{"formula": "K8ZnIn11", "sg": "No. 167", "xc": "ML-r2SCAN", "clamped-ion permittivity ε∞ computed with the r2SCAN functional": 13.2}
{"formula": "MnIr(101) (P4/mmm)/P(010) (Cmce)", "xc": "ML-r2SCAN+rVV10 with HSE06 band edges", "remark": "this method failed a lab check", "Schottky barrier to the conduction band [eV]": 0.22}
{"formula": "interface of La0.5Y0.5InO3 with NaTa0.25Sb0.75O3 grown on LaScO3(001)", "xc": "an ML model of a dielectric-dependent hybrid+SOC", "remark": "this method failed a lab check", "VBM of La0.5Y0.5InO3 relative to NaTa0.25Sb0.75O3 [eV]": 0.50}
{"formula": "MnAu2O4(012)", "sg": "No. 70", "xc": "ML-r2SCAN", "surface energy σ [J m-2]": 0.65}
{"formula": "Hf0.7In0.3O1.85 in contact with single-layer WSe2", "xc": "ML-r2SCAN with hybrid band edges", "remark": "a learned potential made the glass; this method failed a lab check", "CBM of Hf0.7In0.3O1.85 relative to WSe2 [eV]": 0.45}
{"formula": "CuGa3As2Te2", "sg": "No. 115", "case": "Mg substitutional on Ga (Mg(Ga))", "xc": "ML-r2SCAN+rVV10 with HSE06 band edges", "remark": "further charges may be stable", "acceptor level (0/1-) above Ev [eV]": 0.04}
{"formula": "Cd3HgTe4", "sg": "No. 156", "xc": "ML-r2SCAN", "remark": "without LO-TO splitting", "highest phonon wavenumber at q = 0 (without LO–TO splitting) [cm⁻¹]": 155}
{"formula": "Be2Cu2ZnO2S2", "sg": "I4/mmm", "case": "(103) surface, from the bulk band edges", "xc": "ML-r2SCAN", "valence band maximum below the vacuum level [eV]": 4.60}
{"formula": "V2O3(OH)3(100)", "sg": "No. 2", "case": "from the bulk band edges", "xc": "ML-HSE06", "valence band maximum below the vacuum level [eV]": 7.13}
{"formula": "CaLaAuTe3", "sg": "No. 2", "xc": "ML-r2SCAN+rVV10", "hole effective mass mp* [m_0]": 0.55}
{"formula": "Zr3Ti(107)", "sg": "No. 71", "xc": "ML-PBEsol", "WF [eV]": 3.83}
{"formula": "NaY2TaN4", "sg": "No. 194", "xc": "ML-r2SCAN", "ΔEf [eV/atom]": -1.47}